Estimates, from a fitted model

Columns: ML-estimated band gap [eV]; ML-estimated formation energy [eV per atom]; ML-estimated volume per atom V₀ [Å³/atom]; ML-estimated highest phonon frequency [cm⁻¹]; ML-estimated polycrystalline bulk modulus [GPa]
Sr$_{2}$GdNbO$_{6}$ = 3.98 -3.37 14.25 763 140
Cs$_{0.3}$Tl$_{0.7}$O$_{2}$ = 2.28 -0.71 16.93 839 64
K12SnGe3Se12S2 = 2.37 -1.13 31.5 353 18.0
Li$_{2.9}$Na$_{0.1}$As = 1.85 -0.76 16.30 446 30.8
KBeSb (space group P6$_{3}$mc) = 1.42 -0.31 27.4 561 32.3
Y$_{2}$ZnO$_{6}$ = 4.61 -2.58 12.42 819 141
K$_{1.9}$Cs$_{0.1}$Cd$_{3}$Te$_{4}$ = 2.23 -0.77 34.7 174 20.1
KGdZnTe$_{3}$ = 1.98 -1.22 33.2 193 23.0